1. interface of Ga0.25Al0.75N with Mg0.25Cd0.125Zn0.625O, strained to InP (0001): ML-HSE06+SOC (remark: this method failed a lab check) CBO (Mg0.25Cd0.125Zn0.625O relative to Al0.75Ga0.25N) -0.95 eV
2. interface of Ga0.375Al0.625As with In0.0625Al0.9375As0.1875P0.8125, strained to GaAs (110): ML-HSE06+SOC (remark: this method failed a lab check) CBO (In0.0625Al0.9375As0.1875P0.8125 relative to Al0.625Ga0.375As) -0.39 eV
3. interface of Al0.875In0.125As with AlSb0.5As0.5, strained to GaSb (110): ML-HSE06+SOC (remark: this method failed a lab check) CBO (AlAs0.5Sb0.5 relative to In0.125Al0.875As) 0.42 eV
4. interface of Ga0.75In0.25As with Al0.5Ga0.5As0.4375Sb0.5625, strained to In0.6875Al0.3125P (001): ML-HSE06+SOC (remark: this method failed a lab check) CBO (Al0.5Ga0.5As0.4375Sb0.5625 relative to In0.25Ga0.75As) 0.74 eV
5. interface of GaAs with GaP0.125As0.875, strained to GaP (001): ML-HSE06+SOC (remark: this method failed a lab check) CBO (GaAs0.875P0.125 relative to GaAs) 0.04 eV
6. interface of GaP0.6875As0.3125 with GaAs, strained to InP (001): ML-HSE06+SOC (remark: this method failed a lab check) CBO (GaAs relative to GaAs0.3125P0.6875) -0.20 eV
7. interface of In0.1875Ga0.8125As0.375Sb0.625 with Zn0.875Hg0.125S, strained to GaAs (001): ML-HSE06+SOC (remark: this method failed a lab check) CBO (Hg0.125Zn0.875S relative to In0.1875Ga0.8125As0.375Sb0.625) -0.05 eV
8. Al0.0625Ga0.9375Sb/AlSb on AlSb(001): ML-HSE06+SOC (remark: this method failed a lab check) CBO (AlSb relative to Al0.0625Ga0.9375Sb) 0.55 eV
9. interface of GaSb0.3125As0.6875 with AlP, strained to GaAs (001): ML-HSE06+SOC (remark: this method failed a lab check) CBO (AlP relative to GaAs0.6875Sb0.3125) -0.42 eV
10. interface of Ga0.4375Al0.5625As with GaAs, strained to GaAs (110): ML-HSE06+SOC (remark: this method failed a lab check) CBO (GaAs relative to Al0.5625Ga0.4375As) -0.32 eV
11. interface of Al0.4375Ga0.5625As0.625Sb0.375 with Al0.6875In0.3125As, strained to GaAs0.0625Sb0.9375 (001): ML-HSE06+SOC (remark: this method failed a lab check) CBO (In0.3125Al0.6875As relative to Al0.4375Ga0.5625As0.625Sb0.375) 0.05 eV
12. In0.4375Al0.25Ga0.3125P/GaAs on In0.0625Ga0.9375As(001): ML-HSE06+SOC (remark: this method failed a lab check) CBO (GaAs relative to In0.4375Al0.25Ga0.3125P) -0.29 eV
13. interface of Ga0.625Al0.375As with Al0.75Ga0.25As0.9375Sb0.0625, strained to Zn0.25Cd0.75S (001): ML-HSE06+SOC (remark: this method failed a lab check) CBO (Al0.75Ga0.25As0.9375Sb0.0625 relative to Al0.375Ga0.625As) 0.05 eV
14. interface of Ge with Al0.625Ga0.375As0.625P0.375, strained to Ge (110): ML-HSE06+SOC (remark: this method failed a lab check) CBO (Al0.625Ga0.375As0.625P0.375 relative to Ge) 0.13 eV
15. interface of ZnTe with Ga0.9375Al0.0625Sb, strained to AlAs0.3125Sb0.6875 (001): ML-HSE06+SOC (remark: this method failed a lab check) CBO (Al0.0625Ga0.9375Sb relative to ZnTe) -0.52 eV
16. InAs0.8125P0.1875/Zn0.8125Cd0.125Mg0.0625Te on InP(001): ML-HSE06+SOC (remark: this method failed a lab check) CBO (Zn0.8125Cd0.125Mg0.0625Te relative to InAs0.8125P0.1875) 1.38 eV
17. interface of In0.375Al0.625As0.9375Sb0.0625 with Mg0.9375Cd0.0625S, strained to GaAs (001): ML-HSE06+SOC (remark: this method failed a lab check) CBO (Cd0.0625Mg0.9375S relative to In0.375Al0.625As0.9375Sb0.0625) 0.16 eV
18. interface of Hg0.6875Zn0.1875Cd0.125S0.0625Te0.9375 with MgTe0.75Se0.25, strained to Zn0.5Mg0.5Se (001): ML-HSE06+SOC (remark: this method failed a lab check) CBO (MgSe0.25Te0.75 relative to Hg0.6875Zn0.1875Cd0.125S0.0625Te0.9375) 1.12 eV
19. In0.6875Al0.3125P/AlAs0.8125Sb0.1875 on GaAs0.25P0.75(110): ML-HSE06+SOC (remark: this method failed a lab check) CBO (AlAs0.8125Sb0.1875 relative to In0.6875Al0.3125P) -0.20 eV
20. interface of Al0.875Ga0.125As0.3125Sb0.6875 with Zn0.3125Hg0.6875S, strained to InP (001): ML-HSE06+SOC (remark: this method failed a lab check) CBO (Hg0.6875Zn0.3125S relative to Al0.875Ga0.125As0.3125Sb0.6875) -1.29 eV
21. AlSb/AlAs0.3125Sb0.6875 on InAs(001): ML-HSE06+SOC (remark: this method failed a lab check) CBO (AlAs0.3125Sb0.6875 relative to AlSb) -0.18 eV
22. interface of In0.3125Al0.1875Ga0.5Sb with InP0.1875As0.8125, strained to InP (110): ML-HSE06+SOC (remark: this method failed a lab check) CBO (InAs0.8125P0.1875 relative to In0.3125Al0.1875Ga0.5Sb) -0.61 eV
23. interface of GaP0.125As0.875 with Zn0.8125Mg0.1875S0.875Te0.125, strained to Ge (110): ML-HSE06+SOC (remark: this method failed a lab check) CBO (Zn0.8125Mg0.1875S0.875Te0.125 relative to GaAs0.875P0.125) 0.04 eV
24. interface of Al0.625Ga0.375As0.5P0.5 with In0.1875Al0.8125P0.875Sb0.125, strained to GaAs (001): ML-HSE06+SOC (remark: this method failed a lab check) CBO (In0.1875Al0.8125P0.875Sb0.125 relative to Al0.625Ga0.375As0.5P0.5) -0.14 eV
25. interface of Cd0.3125Hg0.6875Te with CdTe0.875S0.125, strained to MgTe (110): ML-HSE06+SOC (remark: this method failed a lab check) CBO (CdS0.125Te0.875 relative to Hg0.6875Cd0.3125Te) 0.64 eV
26. interface of In0.125Ga0.875As0.125Sb0.875 with Ge, strained to Si (001): ML-HSE06+SOC (remark: this method failed a lab check) CBO (Ge relative to In0.125Ga0.875As0.125Sb0.875) 0.11 eV
27. interface of In0.9375Al0.0625As0.5625P0.4375 with GaSb, strained to GaSb (110): ML-HSE06+SOC (remark: this method failed a lab check) CBO (GaSb relative to In0.9375Al0.0625As0.5625P0.4375) 0.77 eV
28. interface of GaAs with Ge0.875Si0.125, strained to Ge (001): ML-HSE06+SOC (remark: this method failed a lab check) CBO (Si0.125Ge0.875 relative to GaAs) 0.04 eV
29. Hg0.375Cd0.125Mg0.5Te/CdSe0.6875Te0.3125 on CdTe(001): ML-HSE06+SOC (remark: this method failed a lab check) CBO (CdSe0.6875Te0.3125 relative to Hg0.375Cd0.125Mg0.5Te) -0.45 eV
30. interface of Mg0.5625Cd0.4375S with In0.25Al0.625Ga0.125As, strained to GaAs (001): ML-HSE06+SOC (remark: this method failed a lab check) CBO (In0.25Al0.625Ga0.125As relative to Cd0.4375Mg0.5625S) 0.41 eV
31. interface of Al0.125Ga0.875As0.5P0.5 with In0.375Al0.625As0.4375Sb0.5625, strained to GaAs (001): ML-HSE06+SOC (remark: this method failed a lab check) CBO (In0.375Al0.625As0.4375Sb0.5625 relative to Al0.125Ga0.875As0.5P0.5) -0.16 eV
32. interface of Ga0.75Al0.25P with GaP, strained to In0.0625Ga0.9375P (001): ML-HSE06+SOC (remark: this method failed a lab check) CBO (GaP relative to Al0.25Ga0.75P) 0.12 eV